La2Ru4IrB4 (Fmmm) was studied in ML-r2SCAN, where its solar absorptance αs (opaque) equals 47.7 %. Within ML-r2SCAN, NiCoCr2 (P4mm) is found to have a solar absorptance αs (opaque) of 39.2 %. Within ML-r2SCAN+rVV10, YSr2Pd (Cmcm) is found to have a solar absorptance αs (opaque) of 41.0 %. Within ML-r2SCAN, Sn5NbZr2 (Pbam) is found to have a solar absorptance αs (opaque) of 41.3 %. Within ML-r2SCAN, Pt2PTe2 (P63/mmc) is found to have a solar absorptance αs (opaque) of 36.8 %. Al6GaV2 (C2/m) was studied in ML-r2SCAN, where its solar absorptance αs (opaque) equals 41.9 %. Within ML-r2SCAN, Sn4CuIn18Mg13 (C2/m) is found to have a solar absorptance αs (opaque) of 14.5 %. Cu3Nb3Mg3K6Ge5 (R3m) was studied in ML-r2SCAN, where its solar absorptance αs (opaque) equals 57.7 %. Within ML-r2SCAN, Rh4LaP3 (P4/mmm) is found to have a solar absorptance αs (opaque) of 44.5 %. Within ML-r2SCAN, La2Cu3In (Fmmm) is found to have a solar absorptance αs (opaque) of 35.9 %. AgSc6Te3S2 (C2/m) was studied in ML-r2SCAN, where its solar absorptance αs (opaque) equals 53.8 %. Within ML-r2SCAN, LaInRhSi2 (I-4m2) is found to have a solar absorptance αs (opaque) of 46.2 %. Within ML-r2SCAN, Co4Ga9In3Hf4 (P-4m2) is found to have a solar absorptance αs (opaque) of 42.5 %. Within ML-r2SCAN, Cr4TiSc (I-4m2) is found to have a solar absorptance αs (opaque) of 43.6 %. AuBaS5 (C2/c) was studied in ML-r2SCAN+rVV10, where its solar absorptance αs (opaque) equals 77.7 %. ZnPdBaAs2 (I-4m2) was studied in ML-r2SCAN, where its solar absorptance αs (opaque) equals 54.9 %.